{"compound": "(0 1 -2)-oriented triclinic Al4O12Zr3 surface", "space_group": "P-1", "system": "from the bulk band edges", "method": "ML-HSE06", "valence band maximum below the vacuum level [eV]": 8.21}
{"compound": "Ba5CaMo2Br2O17", "space_group": "C2/c", "method": "ML-r2SCAN", "estimated band gap [eV]": 2.97}
{"compound": "Ho2Ba(SO4)2(TeO3)2", "space_group": "P-1", "method": "ML-r2SCAN", "B0 [GPa]": 47.3}
{"compound": "monoclinic Cu2Mn4O8W", "space_group": "Pc", "method": "ML-r²SCAN+rVV10", "modulus of elasticity in shear [GPa]": 33.0}
{"compound": "(1 0 0)-oriented orthorhombic As2Cd5Ga2S5 surface", "space_group": "Imm2", "method": "ML-r²SCAN+rVV10", "surface energy σ [J m⁻²]": 0.62}
{"compound": "amorphous Sr2Ta2O7 on monolayer MoTe2", "method": "ML-r²SCAN with hybrid band edges", "remark": "a learned potential made the glass; this method failed a lab check", "conduction band offset (CBO, barrier for electrons) [eV]": 2.45}
{"compound": "β-Al1.25In0.5Ga0.25O3/β-Al0.5In0.25Ga1.25O3 on β-Al1.5Ga0.5O3(010)", "method": "an ML model of a dielectric-dependent hybrid + spin-orbit coupling", "remark": "this method failed a lab check", "Ev(first layer) - Ev(second layer) [eV]": -0.21}
{"compound": "(2 2 1)-oriented tetragonal C2SiTh2 surface", "space_group": "P4/mbm", "method": "ML-r²SCAN+rVV10", "surface energy σ [J m⁻²]": 1.49}
{"compound": "tetragonal SrZn4", "space_group": "I4/mmm", "system": "single Zn ↔ Sr site swap, charge: 0", "method": "ML-r2SCAN", "ΔE for site exchange of a nearby atom pair [eV]": 3.17}
{"compound": "orthorhombic CoIrRuTa", "space_group": "Pmmm", "method": "ML-r2SCAN", "modulus of elasticity in shear [GPa]": 142}
{"compound": "Cu2CdSnSeS3", "space_group": "Cm", "system": "(001) surface", "method": "ML-r2SCAN", "surface energy σ [J m⁻²]": 0.34}
{"compound": "crystalline Cd3NbN4–a-HfO2 interface, with 7 interfacial O atoms per nm²", "method": "ML-r2SCAN", "remark": "a learned potential made the glass", "unrelaxed W_sep [J m⁻²]": 2.94}
{"compound": "rhombohedral AgAl3Ca4In3Si2", "space_group": "R3m", "method": "ML-r2SCAN", "bulk resistivity at room temperature [μΩ-cm]": 38.4}
{"compound": "Ti3Nb on amorphous SiO2", "method": "ML-r2SCAN", "remark": "a learned potential made the glass; this method failed a lab check", "effective work function [eV]": 3.83}
{"compound": "Zr", "space_group": "P63/mmc", "system": "dilute Mn solute", "method": "ML-r2SCAN", "solution energy referenced to the solute's elemental chemical potential [eV]": 0.36}
{"compound": "amorphous Ge5Si7Se75Te13", "method": "ML-r²SCAN+rVV10", "remark": "a learned potential made the glass", "modulus of elasticity [GPa]": 13.3}
{"compound": "orthorhombic BLi5O4", "space_group": "Pmmn", "method": "ML-r2SCAN", "remark": "without LO-TO splitting", "highest optical phonon frequency at Γ [cm⁻¹]": 1103}
{"compound": "Rh (110)/Tm2O3 (110) stack", "method": "ML-r²SCAN+rVV10", "remark": "this method failed a lab check", "work of separation per unit area [J m⁻²]": 2.20}
{"compound": "KPrS2 (10-14)/ZnGa2O4 (100)", "method": "ML-r²SCAN+rVV10 with HSE06 band edges", "remark": "4f levels left out", "Ev(film) - Ev(substrate) [eV]": 2.07}
{"compound": "(1 0 0)-oriented orthorhombic Hf9InO21Ta surface", "space_group": "Pbam", "method": "ML-r2SCAN", "surface energy σ [J m⁻²]": 0.88}
{"compound": "Bi3SbTe6", "space_group": "P21/m", "system": "interstitial H", "method": "an ML model of the study of a defect (r²SCAN+rVV10, against HSE06's band edges)", "remark": "further charges may be stable", "defect formation energy (DFE) with EF at the center of the band gap, under defect-favoring growth conditions [eV]": 1.28}
{"compound": "monoclinic Ba3Ca2N6Sn2", "space_group": "C2/c", "system": "single Ba ↔ Ca site swap, charge: 0", "method": "ML-r2SCAN", "ΔE for site exchange of a nearby atom pair [eV]": 0.91}
{"compound": "LaYO3 (001)/MoO3 (100)", "method": "ML-r²SCAN+rVV10 with HSE06 band edges", "Ev(film) - Ev(substrate) [eV]": 1.92}
{"compound": "hexagonal As3Ba5ClO12", "space_group": "P63/m", "method": "ML-r2SCAN", "modulus of elasticity in shear [GPa]": 28.1}